At the ML-DFT (r2SCAN) level, amorphous Si0.66Ca0.34O1.029N0.42 (remark: a learned potential made the glass) shows a static k value of 8.8.

According to ML-DFT (r2SCAN), amorphous (HfO2)0.69(Ta2O5)0.149(ZrO2)0.161 (remark: a learned potential made the glass) has a static k value of 19.8.

At the ML-DFT (r2SCAN) level, Si₀.₅₆Mg₀.₂₄La₀.₁₆Zn₀.₀₄Ox glass (remark: a learned potential made the glass) shows a static k value of 8.8.

At the ML-DFT (r2SCAN) level, amorphous SnO2–In2O3–ZnO (60.6 mol% SnO2, 21.2 mol% In2O3, 18.2 mol% ZnO) (remark: a learned potential made the glass) shows a static k value of 15.3.

At the ML-DFT (r2SCAN) level, amorphous (ZnO)0.703(TiO2)0.216(Y2O3)0.081 (remark: a learned potential made the glass) shows a static k value of 17.3.

According to ML-DFT (r2SCAN), amorphous Al56C8N36 (at.%, 2.154 g/cm3) (remark: a learned potential made the glass) has a static k value of 9.0.

According to ML-DFT (r2SCAN), amorphous Sr51Si49 oxynitride with 26% N (remark: a learned potential made the glass) has a static k value of 10.9.

At the ML-DFT (r2SCAN) level, amorphous Hf0.7Al0.3O1.637N0.142 (remark: a learned potential made the glass) shows a static k value of 17.0.

At the ML-DFT (r2SCAN) level, amorphous Si42B40Zn18 oxynitride with 83% N (remark: a learned potential made the glass) shows a static k value of 8.1.

According to ML-DFT (r2SCAN), amorphous Ta75N25 (2.700 g/cm3) (remark: a learned potential made the glass) has a static k value of 17.5.

According to ML-DFT (r2SCAN), amorphous (Nb2O5)0.875(La2O3)0.048(SiO2)0.077 (remark: a learned potential made the glass) has a static k value of 22.8.

At the ML-DFT (r2SCAN) level, amorphous In76Ge14Mg10 oxide (remark: a learned potential made the glass) shows a static k value of 14.7.

According to ML-DFT (r2SCAN), amorphous Mg0.49La0.29Zr0.22O0.668N0.464 (remark: a learned potential made the glass) has a static k value of 21.1.

According to ML-DFT (r2SCAN), amorphous (Bi2O3)0.613(SiO2)0.242(TeO2)0.145 (remark: a learned potential made the glass) has a static k value of 23.6.

At the ML-DFT (r2SCAN) level, amorphous Al65La35 oxynitride with 32% N (remark: a learned potential made the glass) shows a static k value of 16.2.

At the ML-DFT (r2SCAN) level, amorphous As15Se81S4 (at.%) (remark: a learned potential made the glass) shows a static k value of 9.0.

At the ML-DFT (r2SCAN) level, amorphous (ZrO2)0.742(Nb2O5)0.138(Y2O3)0.119 (remark: a learned potential made the glass) shows a static k value of 23.2.

According to ML-DFT (r2SCAN), amorphous Zr66Sr34 oxide (remark: a learned potential made the glass) has a static k value of 18.8.

According to ML-DFT (r2SCAN), amorphous Si78Sb17Zn5 oxide (remark: a learned potential made the glass) has a static k value of 5.09.

At the ML-DFT (r2SCAN) level, amorphous Al0.7La0.3O0.93N0.38 (remark: a learned potential made the glass) shows a static k value of 15.0.

At the ML-DFT (r2SCAN) level, amorphous (La2O3)0.388(TiO2)0.45(Nb2O5)0.163 (remark: a learned potential made the glass) shows a static k value of 24.0.

At the ML-DFT (r2SCAN) level, amorphous (ZnO)0.414(SnO2)0.333(Ga2O3)0.149(WO3)0.103 (remark: a learned potential made the glass) shows a static k value of 13.9.

At the ML-DFT (r2SCAN) level, amorphous (SiO2)0.67(CaO)0.33 (remark: a learned potential made the glass) shows a static k value of 6.88.

According to ML-DFT (r2SCAN), amorphous Si60S40 (remark: a learned potential made the glass) has a static k value of 8.3.